Surrogate-model predictions

{"compound": "NiSi", "space_group": "Pnma", "system": "N(Si) diffusing via V(Si), orthorhombic", "method": "ML-predicted r2SCAN", "kinetic barrier to long-range diffusion [eV]": 1.7}
{"compound": "Si3N4", "system": "Se_N bound to a nearest-neighbour N vacancy with charge +2, β-phase", "method": "surrogate r2SCAN", "rate-limiting migration barrier [eV]": 4.97}